Every entry in this file is a machine-learned estimate of what the listed functional would return, not a calculated or measured result. Some random noise has been added.

The predicted association energy (energy cost of separating the pair) for neutral defects for the (Fe$_\text{Ga}$–Se$_\text{O}$) defect complex in monoclinic InGaZnO$_4$ (P2/m, an ordered alloy), using estimated HSE06 hybrid DFT, is 1.0 eV.
For the binding energy E$_b$ (neutral pair from neutral constituents, positive = bound) for a vacancy of O next to B on Al's site in rhombohedral LaAlO3 (R-3c), the estimated HSE06 hybrid DFT value is 1.0 eV.
Estimated HSE06 hybrid DFT predicts the binding energy of the complex (positive = bound) for neutral pair from neutral constituents for a nearest-neighbor Pt_{Ge}–Sr_{Ge} pair in quartz-type germania to be about 2.0 eV.
When the Ga-S pair (Ga_Si–Sᵢ) in 4H-SiC (P6₃mc) is treated with estimated HSE06 hybrid DFT, the association energy (energy cost of separating the pair) for neutral defects is about 1.3 eV.
According to estimated HSE06 hybrid DFT, the E_bind for neutral pair from neutral constituents (energy released on pairing) for the vacancy–aluminum complex (V_O–Al_In) in monoclinic IGZO (InGaZnO4) (P2/m, #10, ordered alloy phase) equals 0.2 eV.
Result for a Cr–Ti defect pair (Cr_Zn–Ti_i) in B4 ZnO, estimated HSE06 hybrid DFT level, binding energy (energy cost of separating the pair) for neutral pair from neutral constituents: 1.4 eV.
We consider the (Au_Hf + Ruᵢ) complex in monoclinic HfO₂, for which the estimated HSE06 hybrid DFT binding energy Eb (positive = bound) for neutral defects is about 4.8 eV.
Turning to As$_{\mathrm{Hf}}$–Be$_{\mathrm{Zr}}$ in HfZrO$_{4}$ (Pc, #7, long-range-ordered alloy), the estimated HSE06 hybrid DFT binding energy E$_{b}$ (positive if bound) for neutral pair from neutral constituents amounts to 4.27 eV.
If estimated HSE06 hybrid DFT is used for a P_O-N_O pair in rutile stannic oxide, the resulting binding energy of the complex (neutral pair from neutral constituents, energy released on pairing) is 2.0 eV.
